ML estimates for possibly hypothetical materials.

When crystalline HfN on top of Al2O3 is calculated with ML-r²SCAN (remark: a learned potential made the glass; this method failed a lab check), the metal gate effective work function is 5.06 eV.

We ran ML-r²SCAN on crystalline HfNbN2 on top of ZrO2 (remark: a learned potential made the glass; this method failed a lab check) and found that its metal gate effective work function is 3.82 eV.

We ran ML-r²SCAN on AgSn on amorphous Al2O3 (remark: a learned potential made the glass; this method failed a lab check) and found that its metal gate effective work function is 4.20 eV.

We ran ML-r²SCAN on Zr3Si on top of HfO2 (remark: a learned potential made the glass; this method failed a lab check) and found that its metal gate effective work function is 3.51 eV.

We ran ML-r²SCAN on crystalline W3MoC4 on top of HfO2, with 4.5 O/nm² at the interface (remark: a learned potential made the glass; this method failed a lab check) and found that its metal gate effective work function is 5.22 eV.

When Nb3Tl on top of Al2O3, with 2 O/nm² at the interface is calculated with ML-r²SCAN (remark: a learned potential made the glass; this method failed a lab check), the metal gate effective work function is 4.16 eV.

We ran ML-r²SCAN on Ta3La on top of SiO2 (remark: a learned potential made the glass; this method failed a lab check) and found that its metal gate effective work function is 3.20 eV.

We ran ML-r²SCAN on crystalline Hf3ZrN4 on top of ZrO2 (remark: a learned potential made the glass; this method failed a lab check) and found that its metal gate effective work function is 3.46 eV.